Formula; Symmetry; System; Functional; Remark; Result
Na2PdTe2; Cmc21; -; ML-HSE; -; predicted direct band gap with SOC 1.6 eV
BaSr8Bi4Sb3Pt2; P-3m1; -; ML-r2SCAN+rVV10; -; root-mean-square Fermi velocity 3.0 ×10⁵ m/s
Gd₃OPSe₂; C2/m; -; ML-r²SCAN; -; 33 component of the elastic stiffness tensor in Voigt notation 112 GPa
SiAg₃Ge₄; P4/mmm; -; ML-r²SCAN; -; atomisation energy per atom including spin-orbit effects 3.3 eV per atom
Ca2PGaO6; Cmc21; -; ML-r2SCAN shifted to the HSE06 gap + SOC; -; refractive index at a wavelength of 589 nm 1.7
Fe₂Co₃Rh₄; C2/m; -; ML-r²SCAN; -; spin polarization of the density of states at the Fermi level -55 %
Cs2PbTa2O7; Imm2; -; ML-r²SCAN; -; Young's modulus (Y) 97 GPa
Zn2HfSiAs4; I-42m; (101) surface, from the bulk band edges; ML-r²SCAN; -; electron affinity χ 4.0 eV
Ge₇H₇NO₅U; P1̄; -; ML-r2SCAN+rVV10; -; atomisation energy per atom 4.2 eV per atom
KNa₂AuO₂; Pnnm; 300 K; ML-r²SCAN; -; percentage contribution of four-phonon processes to the scattering of heat-carrying phonons 14
Cu₉Se₅; R3̄m; -; ML-r²SCAN; -; imaginary dielectric function ε2 (interband only) at 1.25 eV 3.7
Ba2PdIn3; Cm; -; ML-r²SCAN; -; Poisson coefficient 0.32
Ti12PtIn3; P4/mmm; -; ML-r²SCAN; -; speed of sound (transverse waves) 2.8 km s⁻¹
Ca₃ZnTe₄; P4̄3m; -; ML-r2SCAN+rVV10 and r2SCAN; -; infrared intensity sum 1470 km/mol
Zr₂PtN; Cmcm; -; ML-r²SCAN; -; interconnect figure of merit ρλ 14 ×10⁻¹⁶ Ω m²
IrAl₂Sb; P2₁; -; ML-r2SCAN+rVV10; -; magnetic moment per atom 0.00 Bohr magnetons per atom
Al(GaH₄)₃; Fm3̄c; -; ML-r²SCAN; -; energy separation ΔE to the next valence band 0.00 eV
Y2In5Ga3; P-4m2; -; ML-r²SCAN; probably metallic, and in good metals electrons carry most of the heat; minimum lattice thermal conductivity 0.42 W/m·K
Pmmn Cu3Sn(001) on R-3m Ba3As2O8(01-15); -; -; ML-r2SCAN+rVV10; -; minimum atom–atom distance between film and substrate 2.1 Å
NaMgAs; P4/nmm; -; ML-r2SCAN+rVV10 shifted to the HSE06 gap; -; n⊥c (λ = 589 nm) 3.1
MnLiScTe3; C2/m; -; ML-r2SCAN+rVV10; -; atomisation energy per atom including spin-orbit effects 3.8 eV per atom
Sr₂InSbPdRu₄O₁₈; P2₁; -; ML-r²SCAN; -; max. e31,f (clamped film) 0.7 C/m2
K₂SnBr₄; C2/m; -; ML-r2SCAN+rVV10; -; ρ_calc 3.4 g/cm3
La3Ga5O12; Ia-3d; -; ML-r2SCAN shifted to the HSE06 gap; -; predicted energy difference ΔE (absorption onset minus band gap) 0.08 eV